Estimates from a network trained on simulations for materials that may not exist (not calculations):

compound; symmetry; method; predicted band gap [eV]
TlRaIO6; P312; ML-DFT-HSE06; 3.1
CoF2; Fm-3m; ML-DFT-HSE06; 5.6